Estimates for ideal, clean interfaces

{"compound": "Cu3Au-type PaIr₃ (100)/bcc tungsten (100) interface", "method": "ML-predicted r2SCAN+rVV10", "work of separation [J/m²]": 5.84}
{"compound": "R-3m Bi(01-12) on Cmcm FeAl6(001)", "method": "ML-predicted r2SCAN+rVV10", "work of separation [J/m²]": 1.27}
{"compound": "Pm-3m HfRu(100) on F-43m ZnS(110)", "method": "ML-predicted r2SCAN+rVV10", "remark": "this method failed a lab check: work of separation", "work of separation [J/m²]": 2.27}
{"compound": "I4/mmm Gd2BiO2(101) on P63/mmc Hf2S(0001)", "method": "ML-predicted r2SCAN+rVV10", "work of separation [J/m²]": 2.92}
{"compound": "cementite-type Cr₃C (010)/hexagonal strontium (10-11) interface", "method": "ML-predicted r2SCAN+rVV10", "work of separation [J/m²]": 2.3}
{"compound": "413 MAX phase AlTi₄N₃ (0001)/trigonal Ge₂As₂Te₅ (0001) interface", "method": "ML-predicted r2SCAN+rVV10", "remark": "this method failed a lab check: work of separation", "work of separation [J/m²]": 2.41}
{"compound": "Pm-3n V3Sn(111) on I4/mmm WSi2(110)", "method": "ML-predicted r2SCAN+rVV10", "work of separation [J/m²]": 4.12}
{"compound": "hexagonal Zr₅Ge₃ (0001)/rhombohedral bismuth selenide (0001) interface", "method": "ML-predicted r2SCAN+rVV10", "remark": "this method failed a lab check: work of separation", "work of separation [J/m²]": 2.52}
{"compound": "monoclinic Pd₇Se₂ (001)/cubic zirconium oxysulfide (110) interface", "method": "ML-predicted r2SCAN+rVV10", "remark": "this method failed a lab check: work of separation", "work of separation [J/m²]": 1.49}
{"compound": "orthorhombic germanium selenide (100)/rhombohedral manganese titanate (0001) interface", "method": "ML-predicted r2SCAN+rVV10", "work of separation [J/m²]": 0.69}
{"compound": "monoclinic tantalum diarsenide (10-1)/fcc rhodium (110) interface", "method": "ML-predicted r2SCAN+rVV10", "work of separation [J/m²]": 3.43}
{"compound": "CsCl-type thorium monotelluride (110)/cubic dititanium carbide (110) interface", "method": "ML-predicted r2SCAN+rVV10", "work of separation [J/m²]": 2.52}
{"compound": "rhombohedral HgIn (10-14)/α-ThSiO₄ (100) interface", "method": "ML-predicted r2SCAN+rVV10", "remark": "this method failed a lab check: work of separation", "work of separation [J/m²]": 0.8}
{"compound": "Fm-3m Ir(111) on Fm-3m HfO2(110)", "method": "ML-predicted r2SCAN+rVV10", "remark": "this method failed a lab check: work of separation", "work of separation [J/m²]": 1.63}
{"compound": "F-43m CdTe(100) on R-3m CuAlO2(01-12)", "method": "ML-predicted r2SCAN+rVV10", "work of separation [J/m²]": 0.41}
{"compound": "Fd-3m MgCu2(111) on F-43m CuI(111)A", "method": "ML-predicted r2SCAN+rVV10", "remark": "this method failed a lab check: work of separation", "work of separation [J/m²]": 1.26}
{"compound": "body-centered tetragonal indium (001)/trigonal zirconium diselenide (0001) interface", "method": "ML-predicted r2SCAN+rVV10", "remark": "this method failed a lab check: work of separation", "work of separation [J/m²]": 0.48}
{"compound": "Cmcm ZrSi2(001) on Pm-3m TbMg(110)", "method": "ML-predicted r2SCAN+rVV10", "work of separation [J/m²]": 2.32}
{"compound": "hexagonal scandium diboride (0001)/cubic ScPd₃ (111) interface", "method": "ML-predicted r2SCAN+rVV10", "work of separation [J/m²]": 4.53}
{"compound": "hexagonal SrAg₅ (0001)/trigonal GST (0001) interface", "method": "ML-predicted r2SCAN+rVV10", "remark": "this method failed a lab check: work of separation", "work of separation [J/m²]": 0.98}
{"compound": "P6/mmm ScB2(0001) on Fm-3m ScS(100)", "method": "ML-predicted r2SCAN+rVV10", "work of separation [J/m²]": 3.26}
{"compound": "I-42d CuGaS2(101) on P21/m HfSe3(001)", "method": "ML-predicted r2SCAN+rVV10", "work of separation [J/m²]": 0.28}
{"compound": "AlB2-type yttrium disilicide (10-10)/orthorhombic diniobium carbide (011) interface", "method": "ML-predicted r2SCAN+rVV10", "work of separation [J/m²]": 2.58}
{"compound": "hexagonal nickel arsenide (10-11)/α-SrBr₂ (100) interface", "method": "ML-predicted r2SCAN+rVV10", "remark": "this method failed a lab check: work of separation", "work of separation [J/m²]": 0.77}